ML estimates for real and hypothetical materials (not calculations).

At the ML-r²SCAN level, a pair of Sr_N and N_Sr antisite defects in Sr<sub>2</sub>CaN<sub>2</sub> (space group Cm) (charge: 0) shows an energy cost of swapping two nearby atoms of 5.21 eV.

At the ML-r2SCAN+rVV10 level, a pair of Pt_S and S_Pt antisite defects in PtS<sub>2</sub> (platinum(IV) sulfide) (space group P-3m1) (charge: 0) shows an energy cost of swapping two nearby atoms of 3.56 eV.

According to ML-r2SCAN+rVV10, a pair of P_Ba and Ba_P antisite defects in LiBa<sub>2</sub>AgP<sub>2</sub> (space group P-6m2) (charge: 0) has an energy cost of swapping two nearby atoms of 5.48 eV.

At the ML-r²SCAN level, a pair of Ba_Cu and Cu_Ba antisite defects in Ba<sub>2</sub>CuIr<sub>3</sub>O<sub>12</sub> (space group C2/m) (charge: 0) shows an energy cost of swapping two nearby atoms of 3.84 eV.

According to ML-r²SCAN, a pair of Cr_La and La_Cr antisite defects in LaYCrN<sub>4</sub> (space group P2<sub>1</sub>/m) (charge: 0) has an energy cost of swapping two nearby atoms of 5.44 eV.

According to ML-r²SCAN, W and V on each other's sites in VW3 (space group I4/mmm) (charge: 0) has an energy cost of swapping two nearby atoms of 0.45 eV.

At the ML-r2SCAN+rVV10 level, a pair of C_Tl and Tl_C antisite defects in Tl<sub>7</sub>C<sub>36</sub>Te<sub>22</sub> (space group Fm-3m) (charge: 0) shows an energy cost of swapping two nearby atoms of 4.35 eV.

At the ML-r²SCAN level, Pt and Ba on each other's sites in BaPt (space group R-3m) (charge: 0) shows an energy cost of swapping two nearby atoms of 5.28 eV.

At the ML-r²SCAN level, a pair of Sc_Ta and Ta_Sc antisite defects in ScTaO<sub>4</sub> (scandium orthotantalate) (space group P2/c) (charge: 0) shows an energy cost of swapping two nearby atoms of 1.11 eV.

According to ML-r²SCAN, a pair of Ba_As and As_Ba antisite defects in Ba<sub>3</sub>As<sub>2</sub>S<sub>7</sub> (space group C2/c) (charge: 0) has an energy cost of swapping two nearby atoms of 2.50 eV.

At the ML-r²SCAN level, a pair of Sb_Bi and Bi_Sb antisite defects in V<sub>2</sub>Ga<sub>2</sub>Bi<sub>9</sub>Sb<sub>3</sub>O<sub>29</sub> (space group Cmcm) (charge: 0) shows an energy cost of swapping two nearby atoms of 1.59 eV.

At the ML-r²SCAN level, a pair of Pd_Ca and Ca_Pd antisite defects in Ca<sub>2</sub>Pd<sub>2</sub>Ag (space group Immm) (charge: 0) shows an energy cost of swapping two nearby atoms of 2.45 eV.

At the ML-r²SCAN level, a pair of Pt_Zr and Zr_Pt antisite defects in ZrPtS (space group P4/nmm) (charge: 0) shows an energy cost of swapping two nearby atoms of 3.74 eV.

According to ML-r²SCAN, a pair of C_Ta and Ta_C antisite defects in Ta<sub>4</sub>CuC<sub>3</sub> (space group P6<sub>3</sub>/mmc) (charge: 0) has an energy cost of swapping two nearby atoms of 10.67 eV.

At the ML-r²SCAN level, Sn and Zr on each other's sites in ZrSn3O8 (space group Immm) (charge: 0) shows an energy cost of swapping two nearby atoms of -0.14 eV.

At the ML-r²SCAN level, a pair of Si_Zn and Zn_Si antisite defects in ZnSiN<sub>2</sub> (zinc silicon nitride) (space group I-42d) (charge: 0) shows an energy cost of swapping two nearby atoms of 2.76 eV.

According to ML-r²SCAN, O and Se on each other's sites in Zn5Se4O (space group R3m) (charge: 0) has an energy cost of swapping two nearby atoms of -0.22 eV.

At the ML-r2SCAN+rVV10 level, a pair of Rh_Se and Se_Rh antisite defects in CuRhSnSe<sub>4</sub> (space group Imma) (charge: 0) shows an energy cost of swapping two nearby atoms of 3.21 eV.

According to ML-r²SCAN, a pair of Rh_Mg and Mg_Rh antisite defects in RhMg<sub>4</sub> (space group P3<sub>1</sub>21) (charge: 0) has an energy cost of swapping two nearby atoms of 1.66 eV.

At the ML-r²SCAN level, Sn and Zn on each other's sites in Zn2SnO4 (space group P4122) (charge: 0) shows an energy cost of swapping two nearby atoms of 0.63 eV.

According to ML-r2SCAN+rVV10, Ge and Ga on each other's sites in InGa16Si4Ge2As17 (space group R3m) (charge: 0) has an energy cost of swapping two nearby atoms of -0.01 eV.

At the ML-r²SCAN level, a pair of Te_Mo and Mo_Te antisite defects in VTe<sub>3</sub>Mo (space group P4<sub>2</sub>/mmc) (charge: 0) shows an energy cost of swapping two nearby atoms of 4.74 eV.

At the ML-r²SCAN level, Ni and La on each other's sites in NiLa2Cu2O6 (space group I4/mmm) (charge: 0) shows an energy cost of swapping two nearby atoms of 3.57 eV.

According to ML-r²SCAN, a pair of Al_Hg and Hg_Al antisite defects in HgAlPS (space group R3m) (charge: 0) has an energy cost of swapping two nearby atoms of 0.50 eV.

According to ML-r²SCAN, Ca and Si on each other's sites in Ca3SiO (space group Pnma) (charge: 0) has an energy cost of swapping two nearby atoms of 7.87 eV.

At the ML-r²SCAN level, a pair of Fe_P and P_Fe antisite defects in FeP (iron(III) phosphide) (space group Pnma) (charge: 0) shows an energy cost of swapping two nearby atoms of 4.68 eV.

At the ML-r²SCAN level, B and Li on each other's sites in Li6CuB4O10 (space group P-1) (charge: 0) shows an energy cost of swapping two nearby atoms of 2.81 eV.

At the ML-r²SCAN level, a pair of Ag_Ga and Ga_Ag antisite defects in Ag<sub>2</sub>Ga<sub>2</sub>SeO<sub>3</sub> (space group C2) (charge: 0) shows an energy cost of swapping two nearby atoms of 2.31 eV.

According to ML-r2SCAN+rVV10, a pair of Be_Cu and Cu_Be antisite defects in CuBe<sub>2</sub>AlTe<sub>4</sub> (space group I-42m) (charge: 0) has an energy cost of swapping two nearby atoms of 0.13 eV.

At the ML-r²SCAN level, a pair of Rh_Mn and Mn_Rh antisite defects in La<sub>2</sub>MnRhO<sub>6</sub> (space group P2<sub>1</sub>/c) (charge: 0) shows an energy cost of swapping two nearby atoms of 0.05 eV.

At the ML-r²SCAN level, a pair of Na_In and In_Na antisite defects in NaInS<sub>2</sub> (space group R-3m) (charge: 0) shows an energy cost of swapping two nearby atoms of 1.24 eV.

According to ML-r²SCAN, a pair of Rh_Fe and Fe_Rh antisite defects in Fe<sub>4</sub>Co<sub>3</sub>Rh (space group P4/mmm) (charge: 0) has an energy cost of swapping two nearby atoms of 0.22 eV.